# Learned estimates of DFT results for possibly hypothetical materials (not calculations)

When monoclinic AcCa2O6Sb (space group Pc, No. 7) is calculated with ML-r2SCAN, the electron band mass is 0.51 m₀. We ran ML-r2SCAN on tetragonal Ca3O5Tc (space group P4/ncc, No. 130) and found that its electron band mass is 7.3 m₀. We ran ML-r2SCAN on rhombohedral AsBrCa2 (space group R-3m, No. 166) and found that its electron band mass is 0.46 m₀. We ran ML-r2SCAN on monoclinic CuO11SSr7 (space group P2_1, No. 4) and found that its electron band mass is 15.6 m₀. When orthorhombic GaNaOS (space group Cmcm, No. 63) is calculated with ML-r²SCAN+rVV10, the electron band mass is 0.32 m₀. When triclinic C6H10N4O (space group P-1, No. 2) is calculated with ML-r²SCAN+rVV10, the electron band mass is 5.2 m₀. When trigonal C4HgSi4 (space group P3m1, No. 156) is calculated with ML-r2SCAN, the electron band mass is 0.35 m₀. We ran ML-r²SCAN+U on rhombohedral Fe2MoO6Sc (space group R3, No. 146) and found that its electron band mass is 6.9 m₀. When monoclinic H3O8RbSe2 (space group P2_1/c, No. 14) is calculated with ML-r2SCAN, the electron band mass is 0.67 m₀. We ran ML-r²SCAN+U on monoclinic Fe4La25O42 (space group C2, No. 5) and found that its electron band mass is 12.7 m₀. We ran ML-r2SCAN on monoclinic Al2Mn3O10Ti (space group P2_1/m, No. 11) and found that its electron band mass is 2.9 m₀. We ran ML-r²SCAN+rVV10 on triclinic C10H18O4Ge2 (space group P-1, No. 2) and found that its electron band mass is 3.0 m₀. We ran ML-r2SCAN on Rb3RhO3 (space group Cmcm) and found that its electron band mass is 8.8 m₀. We ran ML-r2SCAN on monoclinic Ca3O6Sb2 (space group C2/m, No. 12) and found that its electron band mass is 0.66 m₀. We ran ML-r²SCAN+rVV10 on monoclinic AlK3Se3 (space group C2/m, No. 12) and found that its electron band mass is 0.31 m₀. We ran ML-r²SCAN+rVV10 on triclinic C3H9N3Ti3 (space group P-1, No. 2) and found that its electron band mass is 4.5 m₀.